monoclinic Co₂CuF₈ (cobalt copper fluoride) (space group P2₁/c)
functional: ML-HSE06 hybrid DFT
predicted direct gap E_g^dir: 3.32 eV

tetragonal AgFeI₄ (silver iron iodide) (space group I4̄)
functional: ML-r²SCAN+U+rVV10
predicted direct gap E_g^dir: 1.35 eV

trigonal LiNbTeO₆ (space group P3̄1c)
functional: ML-HSE06 hybrid DFT
predicted direct gap E_g^dir: 4.03 eV

CaLaInO4 (space group I4mm)
functional: ML-r2SCAN meta-GGA
predicted direct gap E_g^dir: 3.68 eV

monoclinic BiGaTe₃ (bismuth gallium telluride) (space group Pm)
functional: ML-HSE06 hybrid DFT
predicted direct gap E_g^dir: 0.92 eV

tetragonal Cu₃Be₂As₃Te₈ (space group P4̄)
functional: ML-HSE06 hybrid DFT
predicted direct gap E_g^dir: 0.83 eV

GeMoO4 (space group P-1)
functional: ML-r2SCAN meta-GGA
predicted direct gap E_g^dir: 0.71 eV

CsGdS4 (space group P4/nbm)
functional: ML-r²SCAN+rVV10
predicted direct gap E_g^dir: 1.72 eV

triclinic Zn₂Si₂H₄S₃O₃ (space group P1̄)
functional: ML-r²SCAN+rVV10
predicted direct gap E_g^dir: 3.73 eV

rhombohedral Ca₁₃In₆F₄₃ (calcium indium fluoride) (space group R3)
functional: ML-HSE06 hybrid DFT
predicted direct gap E_g^dir: 1.18 eV

orthorhombic AlC₃N₅ (space group Pmmn)
functional: ML-r2SCAN meta-GGA
predicted direct gap E_g^dir: 3.08 eV

orthorhombic RbBrO₄ (space group Pnma)
functional: ML-r2SCAN meta-GGA
predicted direct gap E_g^dir: 4.46 eV

trigonal LiBaFeF₆ (lithium barium iron fluoride) (space group P312)
functional: ML-r²SCAN+U
predicted direct gap E_g^dir: 3.95 eV

monoclinic In₃Al₃As₂Te₆ (space group P2)
functional: ML-HSE06 hybrid DFT
predicted direct gap E_g^dir: 1.42 eV

monoclinic Ca₂Ti₃O₈ (calcium titanium oxide) (space group C2/m)
functional: ML-r²SCANh
predicted direct gap E_g^dir: 4.40 eV

triclinic BeCr₂PaO₆ (beryllium chromium protactinium oxide) (space group P1)
functional: ML-HSE06 hybrid DFT
predicted direct gap E_g^dir: 2.67 eV

monoclinic K₃AgHgP₂ (potassium silver mercury phosphide) (space group Pc)
functional: ML-r2SCAN meta-GGA
predicted direct gap E_g^dir: 1.41 eV

triclinic Rb₂Mn₂CuSbSe₂O₄ (space group P1)
functional: ML-r²SCAN+rVV10
predicted direct gap E_g^dir: 1.22 eV

orthorhombic YScO₂F₆ (space group Amm2)
functional: ML-r2SCAN meta-GGA
predicted direct gap E_g^dir: 3.08 eV

monoclinic TlGa₃Al₄Cl₁₆ (thallium gallium aluminum chloride) (space group P2₁)
functional: ML-HSE06 hybrid DFT
predicted direct gap E_g^dir: 5.35 eV

trigonal K₃LiCaMnH₉ (space group P3̄m1)
functional: ML-r2SCAN meta-GGA
predicted direct gap E_g^dir: 0.74 eV

rhombohedral Ti₉Tl₁₄Ni₇PbO₄₈ (space group R3̄m)
functional: ML-r2SCAN meta-GGA
predicted direct gap E_g^dir: 0.59 eV

rhombohedral BaZnCr₂O₈ (barium zinc chromium oxide) (space group R3̄)
functional: ML-HSE06 hybrid DFT
predicted direct gap E_g^dir: 4.16 eV

tetragonal Zr₂Pt₂SnSb (zirconium platinum tin antimonide) (space group I4̄2d)
functional: ML-HSE06 hybrid DFT
predicted direct gap E_g^dir: 0.99 eV